Machine-learning estimates, not calculations

The Zr_{In}–Re_{In} pair in bixbyite In2O3 was studied in ML-HSE06, where its association energy (Re_{In}^{+3} + Zr_{In}^{+1} → (Re_{In}-Zr_{In})^{+4}, positive means attraction) equals -0.91 eV.
Interstitial Fe next to interstitial N in alpha-Al2O3 in R-3c was studied in ML-HSE06 (remark: shallow levels aren't counted), where its (+3/+2) defect level above the top of the valence band equals 1.67 eV.
The Y_{Hf}–In_{Zr} pair in HfZrO4 in Pc, #7 (an ordered alloy) was studied in ML-estimated HSE06 (remark: shallow levels aren't counted), where its (0/−2) defect level above the top of the valence band equals 1.09 eV.
Within ML-predicted r²SCAN, interstitial sulfur (S_{i}) diffusion in fluorite-type CaF2 (q = -2) is found to have a migration barrier of 1.08 eV.
Within surrogate HSE06, interstitial sulfur (S_{i}) diffusion in GaN (q = +2) is found to have a migration barrier of 1.43 eV.
As on Be's site next to Fe on Be's site in wurtzite BeO in P63mc was studied in ML-predicted HSE06, where its association energy (As_{Be}^{-1} + Fe_{Be}^{0} → (As_{Be}-Fe_{Be})^{-1}, positive means attraction) equals 0.8 eV.
The Si_{S}–Fe_{W} pair in tungstenite (WS2) in P63/mmc, #194 was studied in ML-predicted HSE06, where its association energy (Fe_{W}^{-2} + Si_{S}^{0} → (Fe_{W}-Si_{S})^{-2}, positive means attraction) equals 0.21 eV.
Be on Ge's site next to Ta on Ge's site in rutile GeO2 in P42/mnm was studied in ML-estimated HSE06 (remark: shallow levels aren't counted), where its acceptor ionization energy (0/−1) equals 0.9 eV.
In migration by the vacancy mechanism in TaN in P-6m2 (WC-type, on N's site, paired with a vacancy of N) was studied in surrogate r²SCAN, where its migration barrier equals 5.23 eV.
Within ML-predicted HSE06, the H_{i}–Sr_{W} pair in 2H-WSe2 is found to have an association energy (Sr_{W}^{0} + H_{i}^{+1} → (Sr_{W}-H_{i})^{+1}, positive means attraction) of 0.69 eV.
Migration of the Ru_{Si}–V_{Si} pair in 4H-SiC (q = +2) was studied in surrogate r²SCAN, where its migration barrier equals 5.64 eV.
Mo on S's site next to Sn on Mo's site in 2H-MoS2 in P63/mmc was studied in surrogate HSE06, where its association energy (Mo_{S}^{0} + Sn_{Mo}^{-1} → (Mo_{S}-Sn_{Mo})^{-1}, positive means attraction) equals 1.05 eV.